ML-DFT-r2SCAN predicts that Ag2CuSb (space group P4/mmm) has an interband ε2 (3 eV) of 12.8.
ML-DFT-r2SCAN predicts that FeNi₂CoN (space group P4/mmm) has a magnetisation of 1.244 T.
ML-DFT-r2SCAN predicts that BaHfSe₃ (space group R3̄c) has an electron mass (in the ab plane) of 0.270 m_e.
ML-r2SCAN+rVV10 gives InZrTe₂ (space group I4/mcm) an elastic constant (C12) of 24 GPa.